Estimated by a model fitted to DFT

## Fm-3m NaF(100) on P3121 Te(10-10)
ML-estimated r2SCAN+rVV10 results
work of separation: 0.22 J/m²